Within an ML model of a dielectric-dependent hybrid + SOC, La0.5Bi0.5ScO3/NaTaO3, (001) orientation, at the in-plane lattice constant of LaInO3 (remark: this method failed a lab check) is found to have a conduction band offset of NaTaO3 with respect to La0.5Bi0.5ScO3 of -0.56 eV. Within an ML model of a dielectric-dependent hybrid + SOC, β-Al0.5In0.25Ga1.25O3/β-(Al0.375Ga0.625)2O3, (−201) orientation, at the in-plane lattice constant of β-Al0.25Ga1.75O3 (remark: this method failed a lab check) is found to have a conduction band offset of β-Al0.75Ga1.25O3 with respect to β-Al0.5In0.25Ga1.25O3 of 0.33 eV. LaAl0.5In0.5O3/PbTiO3 on SrTiO3(001) was studied in an ML model of a dielectric-dependent hybrid + SOC (remark: this method failed a lab check), where its conduction band offset of PbTiO3 with respect to LaAl0.5In0.5O3 equals -2.82 eV. Within an ML model of a dielectric-dependent hybrid + SOC, KTa0.5Nb0.5O3/PbTiO3, (001) orientation, at the in-plane lattice constant of Ba0.5Sr0.5HfO3 (remark: this method failed a lab check) is found to have a conduction band offset of PbTiO3 with respect to KTa0.5Nb0.5O3 of 0.05 eV. β-(Al0.25Ga0.75)2O3/β-Al0.25In0.25Ga1.5O3, (010) orientation, at the in-plane lattice constant of β-Al0.25Ga1.75O3 was studied in an ML model of a dielectric-dependent hybrid + SOC (remark: this method failed a lab check), where its conduction band offset of β-Al0.25In0.25Ga1.5O3 with respect to β-Al0.5Ga1.5O3 equals -0.51 eV. Ba0.5Pb0.5TiO3/Y0.5Bi0.5ScO3, (001) orientation, at the in-plane lattice constant of Ba0.5Sr0.5HfO3 was studied in an ML model of a dielectric-dependent hybrid + SOC (remark: this method failed a lab check), where its conduction band offset of Y0.5Bi0.5ScO3 with respect to Ba0.5Pb0.5TiO3 equals 1.54 eV. β-Al0.75In0.25GaO3/β-(Al0.75Ga0.25)2O3, (010) orientation, at the in-plane lattice constant of β-Al0.25In0.25Ga1.5O3 was studied in an ML model of a dielectric-dependent hybrid + SOC (remark: this method failed a lab check), where its conduction band offset of β-Al1.5Ga0.5O3 with respect to β-Al0.75In0.25GaO3 equals 0.90 eV. BaTiO3/PbHfO3 on AgNbO3(001) was studied in an ML model of a dielectric-dependent hybrid + SOC (remark: this method failed a lab check), where its conduction band offset of PbHfO3 with respect to BaTiO3 equals 0.47 eV.